Estimates, from a fitted model

Table. ML-estimated band gap energy [electron volts].
KBiSe0.25S1.75 is 1.2
AgErP2S6 (space group P21/c) is 2.4
TlAgS2 is 1.3
Eu3Zn5Si3SeS13 is 2.7
Ga2.7Al0.3SiAg3Se8 is 2.2
Nd2NiHg3Sb6O22 is 2.8
ZrSe1.96Te0.04 is 1.0
PbTe0.97I0.03 is 0.33
ZrNO is 2.7
AgGaB4S7.52As0.48 is 2.7
Cs2I5.8SnBr0.2 is 1.3
Ba2Gd6ScNb3O20 is 4.0
Rb0.08Cs3.92CuSb2Cl12 is 1.2
SrSbTe2.9Se0.1 is 0.52
Ba1.812H2.618Br0.25Cl0.75 (space group P-3m1) is 3.1
KRhS2 is 1.5
Sr3AsN is 1.2
NiBi0.08Sb0.92Se3 is 0.62
Ba0.5Sr1.5NiO2Cl2 is 3.0
Na2SnAs2S6 is 1.9
Cs2Tm2Ti3O10 is 3.5
Sr0.9Zn0.1S is 3.8
Li0.2Ag0.8AlSe2 is 2.7
Si2H6Ga3Cl0.8F3.2 is 5.2